Formula  Symmetry  Case  Functional  Energy of formation [eV]
BiAsSe₃  Pna2₁  neutral vacancy on the Se sublattice, Se-rich  ML-r2SCAN  1.22
Li2BeGeSe4  I-4  neutral Se vacancy, Se-rich  ML-r²SCAN+rVV10  2.39
CoTeF6  R-3  neutral F vacancy, F-rich  ML-r²SCAN+U  4.07
CuAg2Zn3  Cmmm  neutral Cu vacancy, Cu-rich  ML-r2SCAN  0.43
Ca  I4₁/amd  neutral lattice vacancy, Ca-rich  ML-r2SCAN  1.14
LaSeAu  Pmma  neutral Se vacancy, Se-rich  ML-r2SCAN  3.30
CoSi  P2₁3  neutral vacancy on the Co sublattice, Co-rich  ML-r2SCAN  1.32
Ba₂MnReO₆  Cm  neutral vacancy on the O sublattice, O-rich  ML-r2SCAN  4.19
zinc blende AlN  -  neutral vacancy on the Al sublattice, Al-rich  ML-r2SCAN  9.35
Ac₆PuO₁₂  R-3  neutral vacancy on the O sublattice, O-rich  ML-r2SCAN  3.78
YSc₂C₂  R-3m  neutral vacancy on the C sublattice, C-rich  ML-r2SCAN  1.22
ScBO₃  R-3c  neutral vacancy on the O sublattice, O-rich  ML-r2SCAN  6.91